# Estimates from a network trained on simulations for known or invented materials (not calculations)

Calculations on tetragonal Rh₁₄CrGe (No. 123) with ML-r²SCAN yield a cohesive energy of 5.30 eV/atom.
With ML-r2SCAN+rVV10, we obtain for trigonal Zn₂Rb₂K₄Se₄S (No. 156) a cohesive energy of 2.96 eV/atom.
Calculations on tetragonal LiZr₃SbPdN (No. 123) with ML-r²SCAN yield a cohesive energy of 5.30 eV/atom.
Calculations on Sr3SbP (P21/c) with ML-r2SCAN+rVV10 yield a cohesive energy of 3.65 eV/atom.
With ML-r²SCAN, we obtain for monoclinic Al₅Pt₃Hf₂ (No. 12) a cohesive energy of 5.74 eV/atom.
With ML-r2SCAN+rVV10, we obtain for cubic AmKCs₂Cl₆ (No. 225) a cohesive energy of 3.68 eV/atom.
With ML-r²SCAN, we obtain for orthorhombic Rh₄NiZn₃ (No. 47) a cohesive energy of 4.13 eV/atom.
Calculations on monoclinic MgCa₂Sr₂Si₂N₆ (No. 15) with ML-r²SCAN yield a cohesive energy of 4.95 eV/atom.
With ML-r2SCAN+rVV10, we obtain for monoclinic C₆H₅B₃O₃ (No. 14) a cohesive energy of 5.67 eV/atom.
With ML-r²SCAN, we obtain for trigonal Sc₄SiNiCS (No. 164) a cohesive energy of 5.50 eV/atom.
With ML-r²SCAN, we obtain for orthorhombic Ga₂CrSb₂ (No. 72) a cohesive energy of 2.96 eV/atom.
Calculations on trigonal Fe₄Mn₂Ti₃Zr₃Sb₆ (No. 156) with ML-r²SCAN yield a cohesive energy of 4.40 eV/atom.
With ML-r²SCAN, we obtain for monoclinic In₂ZnSiN₄ (No. 11) a cohesive energy of 4.19 eV/atom.
With ML-r²SCAN, we obtain for tetragonal TiZr₄HfP₂ (No. 123) a cohesive energy of 5.89 eV/atom.
With ML-r²SCAN, we obtain for triclinic Pt₈Ga₂Al₃Mn₆Pu (No. 1) a cohesive energy of 5.02 eV/atom.
With ML-r²SCAN, we obtain for monoclinic Zn₆Ba₅Tl₂Li₅K₅GeF₃₆ (No. 8) a cohesive energy of 4.29 eV/atom.
Calculations on orthorhombic BiZrV (No. 62) with ML-r²SCAN yield a cohesive energy of 4.43 eV/atom.
Calculations on tetragonal Zn₈MnZr₂ (No. 123) with ML-r²SCAN yield a cohesive energy of 2.65 eV/atom.
Calculations on Y3Cu4Sn4 (Pmmn) with ML-r²SCAN yield a cohesive energy of 4.29 eV/atom.
With ML-r²SCAN, we obtain for tetragonal W₅In₂MnN₅ (No. 115) a cohesive energy of 5.94 eV/atom.
With ML-r²SCAN, we obtain for orthorhombic Rh₂Mn₄As₃ (No. 38) a cohesive energy of 4.04 eV/atom.
Calculations on triclinic NaAs₂Te₄ (No. 2) with ML-r2SCAN+rVV10 yield a cohesive energy of 2.65 eV/atom.
With ML-r2SCAN+rVV10, we obtain for tetragonal Sn₅SbSe₄ (No. 139) a cohesive energy of 3.43 eV/atom.
With ML-r²SCAN, we obtain for ZrHf3S6 (P-1) a cohesive energy of 6.04 eV/atom.